# Values estimated by a neural network for known or invented materials

| crystal | space group | case | theory | remark | result |
|---|---|---|---|---|---|
| Al4SbAs3 | P-43m | (210) surface, from the bulk band edges | ML-r²SCAN+rVV10 | - | E_vac − E_VBM 5.35 eV |
| amorphous Hf0.6Ga0.4O1.8–SiGe interface | - | - | ML-r²SCAN with hybrid band edges | a learned potential made the glass; this method failed a lab check | conduction-band offset ΔE_c (insulator relative to the semiconductor) 1.43 eV |
| non-crystalline Te0.74Sb0.26 | - | - | ML-r²SCAN+D3 | a learned potential made the glass | formation energy 0.03 eV atom⁻¹ |
| YRb7Fr2AsH9 | P3m1 | - | ML-r²SCAN+rVV10 | - | electron effective mass 0.51 m_e |
| Al2Ca4As2Se3 | R-3m | neutral Se vacancy (V_Se), Se-rich | ML-r²SCAN+rVV10 | - | defect formation energy 5.31 eV |
| InNb3Br6O24 | R3 | - | ML-r²SCAN | - | static ε_r 16.7 |
| VNbZrLa3N6 | Pnma | Nb–V antisite pair, charge: 0 | ML-r²SCAN | - | close anti-site pair energy -0.01 eV |
| Zr2TiO6 | P-1 | - | ML-r²SCAN+rVV10 | - | formation energy -3.63 eV atom⁻¹ |
| Pt5W2(210) surface | I-4 | - | ML-r²SCAN+U | - | specific surface energy 2.40 J/m2 |
| crystalline Nb3WC4 on top of amorphous Al2O3 | - | - | ML-r²SCAN | a learned potential made the glass | unrelaxed work of separation 1.13 J/m2 |
| CuLuCsTe3 | Cmcm | - | ML-r²SCAN+rVV10 | - | formation energy -1.07 eV atom⁻¹ |
| a-In0.79As0.21 | - | - | ML-r²SCAN+rVV10 | a learned potential made the glass | formation energy -0.02 eV atom⁻¹ |